Learned estimates of DFT results for real and hypothetical materials (not first-principles results)

ML-r2SCAN meta-GGA gives Ni2 Pd2 Rh1 in R-3m, #166 an estimated band gap of 0.0 eV.